## LaTi₂Ga₄ intermetallic (#139), (110) surface
an ML model of the study of adsorption in HSE06+D4 (starting from r²SCAN's structures) results
H* adsorption energy ΔE_ads (hybrid DFT, HSE06+D4): -0.68 eV

## cubic CdS (110) covered by YbSi₂ (101̄1)
ML-r²SCAN+rVV10 with HSE06 band edges results
remark: this method failed a lab check
ΦBn: 0.12 eV

## Sr-terminated SrSnO₃ (010) (orthorhombic perovskite type)/CuZn (110) interface
ML-r²SCAN+rVV10 results
remark: this method failed a lab check
interface separation energy: 0.81 J m⁻²

## RuO (Pm-3m)
ML-PBEsol+SOC results
electron-phonon resistivity at 300 K: 16.9 μΩ-cm

## CsAu₂Bi₂ intermetallic (#11), (111) surface
ML-r²SCAN+rVV10 results
surface energy σ: 0.48 J m⁻²

## TiNiIrPt intermetallic (#47)
ML-r²SCAN results
formation enthalpy: -0.76 eV per atom

## R-3c Ni3C(10-14) on R-3m GeSb2Te4(0001)
ML-r²SCAN+rVV10 with HSE06 band edges results
remark: this method failed a lab check
ΦBn: 0.07 eV

## Na₃Lu₄SmAg₂O₁₀ (#143)
ML-r²SCAN results
formation enthalpy: -2.78 eV per atom